Neural-network predictions for known or invented materials (not first-principles results).

Within ML-r2SCAN, CrGeC₂N₅ (#14) is found to have an estimated minimum direct band gap of 2.02 eV. Within ML-r2SCAN, BaPd₂SnAs (#139) is found to have a max. plasma freq. of 4.88 eV. Mn5Pd11 (I4/mmm) was studied in ML-r2SCAN, where its localised surface plasmon Q factor (−ε1/ε2) for 633 nm light equals 0.11. MnTiSi2N5 (P21/m) was studied in ML-r2SCAN+rVV10, where its E_coh per atom equals 5.92 eV/atom. Within ML-r2SCAN, Li4CaMo3O12 (P2/c) is found to have a F_vib(50 K) of 72.3 meV per atom. Within ML-r2SCAN+rVV10, Ca₂PbBr₆ (#162) is found to have a me* (∥ ab) of 1.16 m₀. an InAs₁₋ₓPₓ (x = 0.375)/Hg₀.₆₈₇₅Mg₀.₃₁₂₅S₀.₃₇₅Se₀.₆₂₅ heterostructure, coherently strained to (001)-oriented InP was studied in ML-HSE06 + SOC, where its estimated energy gap of InAs₀.₆₂₅P₀.₃₇₅ equals 0.70 eV. Gd₂AlFe₂ (#15) was studied in ML-r2SCAN, where its unscreened intraband plasma energy equals 2.28 eV. Within ML-r2SCAN, W₃CrB₄ (#44) is found to have a ρλ of 14.9 ×10⁻¹⁶ Ω m². Within ML-r2SCAN+rVV10, Y4SbTe3 (P4/mmm) is found to have a ratio of bulk to shear moduli (K/G) of 2.04. cadmium pyroniobate (#12) was studied in ML-r2SCAN, where its F_vib(600 K) equals -77 meV per atom. Ga7Fe8AgF48 (P-1) was studied in ML-r2SCAN+U, where its maximum local moment m_max equals 4.1 Bohr magnetons. Sc₂PdS (#63) was studied in ML-r2SCAN, where its imaginary part of the interband dielectric function at 1.25 eV equals 15.0. HfZrCu₂Sn₄ (#99) was studied in ML-r2SCAN, where its elastic modulus equals 120 GPa. AlCrIn₂Ge₆N₁₂ (#8) was studied in ML-r2SCAN, where its pressure coefficient of the band gap dE_g/dP equals 26 meV/GPa. Ra₂CaCr₂O₆ (#139) was studied in ML-r2SCAN+U, where its F_vib(298 K) equals 20 meV per atom. Within ML-r2SCAN, Sr₂Er₂O₅ (#14) (at 300 K) is found to have a median phonon lifetime (heat-carrying modes) of 10.5 ps. Within ML-r2SCAN+rVV10 shifted to the HSE06 gap, C6H4KN3O3S (P212121) is found to have a n (E ∥ c, λ = 589 nm) of 1.79. Within ML-r2SCAN, Zr₆MnSi₂ (#189) is found to have an elastic stiffness constant C44 of 75.4 GPa. LiCu₂TaS₄ (#31) was studied in ML-HSE06, where its mass density equals 4.57 g/cm³. Within ML-r2SCAN, a neutral Al vacancy (V_{Al}) in Ti₂Co₂AlPt₃ (#194) is found to have a vacancy-induced Δμ_tot of 0.058 Bohr magnetons. Ba₂Al₃ZnSe₂F₁₃ (#1) was studied in ML-r2SCAN shifted to the HSE06 gap, where its direct absorption edge (α = 1 μm⁻¹) equals 3.17 eV. Within ML-r2SCAN, Ag₂Sc₂SiS₆ (#12) is found to have an energy of the next conduction band above the lowest one of 0.44 eV. Within ML-r2SCAN shifted to the HSE06 gap, LaZrBeGe₆N₁₁ (#1) is found to have an estimated E_onset − Eg of 0.199 eV.